Surrogate-model predictions

ML-estimated HSE06 run on α-Al2O3, nearest-neighbor pair of iron substituting for aluminum and calcium at an aluminum site finished: binding energy when E_F lies at mid-gap = 0.24 eV
estimated HSE06 run on wurtzite GaN, Si substituting for N directly beside substitutional Li on the Ga site finished: binding energy (positive if they attract) (between neutral defects) = 2.96 eV
estimated HSE06 run on 4H-SiC (space group P63mc), I on Si's site next to interstitial Ni finished: energy released by the reaction I_Si(+3) + Ni_i(0) → I_Si–Ni_i(+3) = 0.25 eV
estimated HSE06 run on monoclinic HfO2 (space group P21/c), nearest-neighbor pair of an extra, interstitial Hf atom and Al substituting for Hf finished: association energy for Al_Hf(-1) + Hf_i(+3) → Al_Hf–Hf_i(+2) = 1.96 eV
surrogate HSE06 run on diamond cubic Si (space group Fd-3m), Mn interstitial beside a Cr interstitial finished: association energy for Cr_i(+1) + Mn_i(0) → Cr_i–Mn_i(+1) = 0.94 eV
surrogate HSE06 run on quartz-type GeO2, Cl on O's site next to Sn on Ge's site finished: binding energy for Cl_O(0) + Sn_Ge(0) → Cl_O–Sn_Ge(0) = 0.47 eV